Estimates for ideal, clean interfaces

| formula | method | remark | interfacial work of separation [J m⁻²] |
|---|---|---|---|
| Sr(111)/V-terminated 211 MAX-type V$_2$AlC(0001) interface | ML-r2SCAN+rVV10 | this method has passed no lab check, and failed one on pairs that react | 1.9 |
| cuprite Cu$_2$O(110) on top of cubic ZnTe(100) | ML-r2SCAN+rVV10 | - | 1.47 |
| P4/mmm Sr2Nb5O9(001) on P4/nmm AgLaOS(001) | ML-r2SCAN+rVV10 | this method failed a lab check: work of separation | 1.47 |
| orthorhombic Y$_3$Ge$_5$(010) on top of ε-Ni$_3$N(10$\bar{1}$1) | ML-r2SCAN+rVV10 | - | 3.34 |
| cubic SrO(100) on top of tetragonal AgLaOS(001) | ML-r2SCAN+rVV10 | - | 1.17 |
| face-centered cubic Pd(110) on top of spinel Ag$_2$MoO$_4$(110) | ML-r2SCAN+rVV10 | this method failed a lab check: work of separation | 1.95 |
| cubic TbHg(110) on top of cubic LaN(100) | ML-r2SCAN+rVV10 | this method failed a lab check: work of separation | 1.55 |
| Os(0001) on Si-ended Mo3Si(110) (A15 structure) | ML-r2SCAN+rVV10 | this method has passed no lab check, and failed one on pairs that react | 5.07 |
| antifluorite Rh$_2$P(100) on top of face-centered cubic Ac(100) | ML-r2SCAN+rVV10 | - | 4.09 |
| delafossite PtCoO$_2$(01$\bar{1}$2) on top of cubic YNiBi(110) | ML-r2SCAN+rVV10 | this method failed a lab check: work of separation | 2.71 |
| tetragonal Pt$_2$Si(101) on top of orthorhombic TcP$_3$(100) | ML-r2SCAN+rVV10 | this method failed a lab check: work of separation | 2.16 |
| Cu(111)/TaN(10$\bar{1}$0) (tungsten carbide type) interface | ML-r2SCAN+rVV10 | this method has passed no lab check, and failed one on pairs that react | 1.94 |